Machine-learning estimates, not calculations

Compound & Theory & Remark & Work of separation W$_{sep}$ [J m⁻²] \\
\hline
film of WSi$_{2}$(101) on NbP(001) & estimated r2SCAN+rVV10 & - & 4.2 \\
R-3m Bi(0001) on Im-3m Mo(110) & estimated r2SCAN+rVV10 & - & 1.52 \\
Fd-3m YIr2(110) on F-43m InSb(110) & estimated r2SCAN+rVV10 & this method failed a lab check: work of separation & 2.51 \\
film of ZrS(001) on Au(111) & estimated r2SCAN+rVV10 & - & 0.96 \\
Ta$_{3}$N$_{5}$(011) covered by Ni(001) & estimated r2SCAN+rVV10 & this method failed its lab check & 2.39 \\
film of bcc W(100) on TiTc(100) & estimated r2SCAN+rVV10 & - & 9.04 \\
film of NbTe$_{4}$(110) on CuInS$_{2}$(110) & estimated r2SCAN+rVV10 & this method failed a lab check: work of separation & 0.41 \\
TiN(001) on BN(110) (zinc blende structure) & estimated r2SCAN+rVV10 & this method failed its lab check & 1.06 \\
I4/mmm WSi2(110) on P4/mmm K2PtCl4(100) & estimated r2SCAN+rVV10 & this method failed a lab check: work of separation & 0.45 \\
film of NbIr$_{3}$(111) on InSb(111)A & estimated r2SCAN+rVV10 & this method failed a lab check: work of separation & 2.41 \\
film of hexagonal MoTe$_{2}$(0001) on YPO$_{4}$(100) & estimated r2SCAN+rVV10 & - & 0.38 \\
Pnma SrRuO3(010) on P63/mmc Cd(0001) & estimated r2SCAN+rVV10 & - & 1.57 \\